Approximate values from a learned model

Al0.6875Ga0.3125P/In0.6875Al0.125Ga0.1875As0.5P0.5 on GaAs(001) by ML-HSE06+SOC (remark: this method failed a lab check) -> conduction band offset ΔEc (positive if lower in Al0.6875Ga0.3125P) 0.01 eV